Surrogate-model predictions

With ML-estimated r2SCAN+rVV10, we obtain for Bi4Se3(0001) on top of cubic niobium nitride (100) a work of separation of 0.89 J/m².